Neural-network predictions for possibly hypothetical materials (not first-principles results)

[ML-r2SCAN+U] K2RaU2O7 in I4/mmm: electron mass (in the ab plane) = 4 m_e
[ML-r2SCAN+rVV10] Tl4Ir2OCl10 in #139: electron mass (in the ab plane) = 5 m_e
[ML-r²SCAN] Rb2NiMo2O8 in #166: electron mass (in the ab plane) = 7 m_e
[ML-r2SCAN+rVV10] Ca3NiCl8 in #139: electron mass (in the ab plane) = 7 m_e